Approximate values from a learned model for known or invented materials (not first-principles results):

Q: What does ML-r2SCAN+rVV10 give for melt-quenched amorphous Ge–Te–Se (5 at.% Ge, 30 at.% Te and 65 at.% Se) (remark: a learned potential made the glass)?
A: The per-atom formation energy is 0.1 eV atom⁻¹.

Q: What does ML-r2SCAN+rVV10 give for melt-quenched amorphous InZnGeOx (In:Zn:Ge = 78:12:10) (remark: a learned potential made the glass)?
A: The per-atom formation energy is -1.8 eV atom⁻¹.

Task: estimate the ML-r2SCAN+rVV10 result for amorphous Ge22Al6S43Te29 (remark: a learned potential made the glass).
Answer: per-atom formation energy -0.3 eV atom⁻¹

Q: What does ML-r2SCAN+rVV10 give for melt-quenched amorphous Ba–Ge–Se–S (23 at.% Ba, 17 at.% Ge, 16 at.% Se and 44 at.% S) (remark: a learned potential made the glass)?
A: The per-atom formation energy is -1.1 eV atom⁻¹.

Q: What does ML-r2SCAN+rVV10 give for melt-quenched amorphous BaZrOx (Ba:Zr = 53:47) (remark: a learned potential made the glass)?
A: The per-atom formation energy is -3.4 eV atom⁻¹.

Task: estimate the ML-r2SCAN+rVV10 result for melt-quenched amorphous TaLuOx (Ta:Lu = 76:24) (remark: a learned potential made the glass).
Answer: per-atom formation energy -3.2 eV atom⁻¹

Task: estimate the ML-r2SCAN+rVV10 result for melt-quenched amorphous Ti–Si–H (37 at.% Ti, 55 at.% Si and 8 at.% H, ρ = 2.334 g/cm³) (remark: a learned potential made the glass).
Answer: per-atom formation energy -0.2 eV atom⁻¹

Task: estimate the ML-r2SCAN+rVV10 result for amorphous Si50Fe28Ca22 oxide (remark: a learned potential made the glass).
Answer: per-atom formation energy -2.9 eV atom⁻¹